Machine-learning estimates, not calculations

ZnV2O6(001)/CaMg2N2(0001) / ML-predicted r2SCAN+rVV10 / ideal work of separation: 1.19 J/m^2
Cmcm LaRh(111) on Cmcm YSi(010) / ML-predicted r2SCAN+rVV10 / ideal work of separation: 1.79 J/m^2
TaN(10-10) [P-62m]/Ru2B3(10-11) / ML-predicted r2SCAN+rVV10 / ideal work of separation: 4.22 J/m^2
Ge(100)/InP(110) / ML-predicted r2SCAN+rVV10 / ideal work of separation: 1.28 J/m^2